| compound | space group | method | shear modulus [GPa] |
|---|---|---|---|
| Zn2SnSb | No. 162 | ML-r2SCAN meta-GGA | 19 |
| Sr8Ca7La14Te31 | P1 | ML-r²SCAN+rVV10 | 25 |
| Rb6La18GdY3Ga4 | P4/mmm | ML-r2SCAN meta-GGA | 11 |
| Sr3La3Al2Ga2Fe4 | No. 1 | ML-r2SCAN meta-GGA | 18 |
| Si2OS3 | No. 118 | ML-r²SCAN+rVV10 | 21 |
| Sc2Al7In3N12 | No. 63 | ML-r²SCAN+rVV10 | 92 |
| CsAgHfS3 | No. 11 | ML-r2SCAN meta-GGA | 19 |
| Y9Sn7Se19 | No. 12 | ML-r2SCAN meta-GGA | 23 |